ML-r2SCAN+rVV10 predicts that a Ru(0001) coating on CaO(001) (remark: this method failed a lab check) has an interfacial cleavage energy of 0.99 J m-2.
ML-r2SCAN+rVV10 gives TiAl(101) on C-ended WC(0001) (tungsten carbide structure) (remark: this method failed a lab check) an interfacial cleavage energy of 6.34 J m-2.